Properties predicted by machine learning for known or invented materials:

compound  symmetry  functional  phonon contribution to the Helmholtz free energy (T = 200 K) [meV/atom]
Y6Rh7Al16  Fm-3m  ML-DFT-r2SCAN  22.5
Sr2Ni3O8  C2/m, #12  ML-r2SCAN+U  64.8
MgFeO2  R-3m, #166  ML-r2SCAN+U  55.6
Li3BaMnN3  R-3, #148  ML-DFT-r2SCAN  57.9